Machine-learning estimates, not calculations

SiC (P63mc), Mg migration by the interstitial mechanism, 4H, charge +2 by surrogate r²SCAN → migration barrier 2.45 eV
monoclinic zirconium(IV) oxide, nitrogen-gallium pair (N_i–Ga_Zr) by estimated HSE (remark: shallow levels aren't counted) → (0/2-) transition level above the valence band 2.94 eV
beta-gallium sesquioxide (#12), sodium-beryllium pair (Na_i–Be_Ga) by ML-predicted HSE → binding energy (energy cost of separating the pair) for neutral defects 4.04 eV
HfO2 (hafnium(IV) oxide) (#29), nitrogen-lutetium pair (N_O–Lu_Hf) by estimated HSE → binding energy (energy cost of separating the pair) for Lu_Hf¹⁻ + N_O¹⁻ → (Lu_Hf-N_O)²⁻ -0.39 eV
sinoite (disilicon dinitride oxide), tin-oxygen pair (Sn_Si–O_N) by surrogate HSE → binding energy (energy cost of separating the pair) for O_N¹⁺ + Sn_Si⁰ → (O_N-Sn_Si)¹⁺ 0.46 eV
sphalerite zinc telluride, carbon-aluminum pair (C_i–Al_Zn) by ML-HSE → binding energy (energy cost of separating the pair) for Fermi level at the valence band maximum -0.25 eV
β-trisilicon tetranitride, antimony-arsenic pair (Sb_Si–As_Si) by estimated HSE (remark: shallow levels aren't counted) → (2+/0) transition level above the valence band 2.71 eV
α-aluminum(III) oxide (#167), copper-fluorine pair (Cu_i–F_O) by estimated HSE → binding energy (energy cost of separating the pair) for F_O¹⁻ + Cu_i¹⁻ → (F_O-Cu_i)²⁻ 1.68 eV
InGaZnO4 (indium gallium zinc oxide) (#10), sodium-tungsten pair (Na_i–W_Ga), modeled as an ordered alloy by ML-estimated HSE → binding energy (energy cost of separating the pair) for Fermi level in the middle of the gap -0.92 eV
wurtzite aluminium nitride, chlorine-hafnium pair (Cl_i–Hf_Al) by ML-HSE → binding energy (energy cost of separating the pair) for neutral defects 2.98 eV
wurtzite GaN (P63mc), Ag on Ga's site next to Ta on Ga's site by ML-HSE → binding energy (energy cost of separating the pair) for Ag_Ga⁰ + Ta_Ga²⁺ → (Ag_Ga-Ta_Ga)²⁺ 0.39 eV
CuAu-I ordered InGaAs2 (P-4m2), Hf on Ga's site next to Sn on In's site, an ordered alloy by surrogate HSE → binding energy (energy cost of separating the pair) for Hf_Ga¹⁺ + Sn_In¹⁺ → (Hf_Ga-Sn_In)²⁺ -0.25 eV
cubic diindium trioxide, vacancy-hafnium pair (V_O–Hf_In) by surrogate HSE → binding energy (energy cost of separating the pair) for Hf_In¹⁺ + V_O²⁺ → (Hf_In-V_O)³⁺ -0.94 eV
rutile tin(IV) oxide, Ta_i migration, q=+2 by ML-estimated r²SCAN → migration barrier 1.58 eV
diamond-cubic carbon, vacancy-assisted diffusion of substitutional magnesium on carbon sites, q=-1 by ML-estimated r²SCAN → migration barrier 8.28 eV
hexagonal lanthanum sesquioxide, sodium-fluorine pair (Na_La–F_O) by ML-estimated HSE → binding energy (energy cost of separating the pair) for F_O¹⁻ + Na_La²⁻ → (F_O-Na_La)³⁻ 0.16 eV
cubic BN, beryllium-on-boron substitution complexed with a zinc-on-boron substitution by estimated HSE → binding energy (energy cost of separating the pair) for Be_B¹⁻ + Zn_B¹⁺ → (Be_B-Zn_B)⁰ 0.88 eV
CaF2 (calcium difluoride) (#225), molybdenum-barium pair (Mo_Ca–Ba_Ca) by estimated HSE → binding energy (energy cost of separating the pair) for Ba_Ca⁰ + Mo_Ca²⁻ → (Ba_Ca-Mo_Ca)²⁻ 0.31 eV
diamond cubic elemental silicon, beryllium-fluorine pair (Be_i–F_Si) by estimated HSE → binding energy (energy cost of separating the pair) for neutral defects 2.08 eV
tungstenite (tungsten(IV) sulfide) (#194), complex of a vanadium interstitial and a chlorine interstitial by ML-estimated HSE → binding energy (energy cost of separating the pair) for neutral defects 1.24 eV
germanium-I, tin-silicon pair (Sn_Ge–Si_Ge) by ML-predicted HSE → binding energy (energy cost of separating the pair) for neutral defects 0.01 eV
ZnS (F-43m), La migration by the vacancy mechanism, zinc-blende, on Zn's site, paired with a vacancy of Zn, charge -1 by estimated HSE → migration barrier 1.81 eV
orthorhombic yttrium(III) fluoride, Ta_i migration, q=+2 by ML-predicted r²SCAN → migration barrier 1.64 eV
wurtzite ZnO (P63mc), As on Zn's site next to Ga on Zn's site by ML-predicted HSE (remark: shallow levels aren't counted) → (4+/3+) transition level above the valence band 0.75 eV